ML-r²SCAN predicts that Y₃Zn₂Zr₂ (space group Cmmm) has a formation energy of -0.14 eV per atom.
ML-r²SCAN+rVV10 gives a (001)-oriented surface of scheelite-type ErAsO₄ (remark: 4f levels left out) an ionization energy of 7.80 eV.
ML-GW (G0W0@r²SCAN) predicts that Li₂S (space group Fm3̄m) has an estimated band gap of 5.67 eV.
ML-r²SCAN gives an osmium diboride contact on zinc oxide (0001̄) an interface energy of 0.85 J/m².